Surrogate-model predictions

crystal; symmetry; case; method; remark; result
SiGe, ordered as zinc blende (the real alloy is random); -; Fe interstitial with charge +2; ML-predicted r2SCAN; -; hopping barrier for long-range diffusion 0.65 eV
wurtzite GaN; -; nearest-neighbor pair of Zn on the Ga site and substitutional La on the Ga sublattice; surrogate HSE06; shallow levels aren't counted; +1/0 level relative to the VBM 0.1 eV
wurtzite BeO; -; Mg_Be-P_Be complex; ML-predicted HSE06; shallow levels aren't counted; ε(-1/-3) − E_V 8.22 eV
ZnSe; F-43m; substitutional La on the Zn sublattice diffusing with a Zn vacancy [-1], zinc-blende; ML-estimated r2SCAN; -; kinetic barrier to long-range diffusion 1.81 eV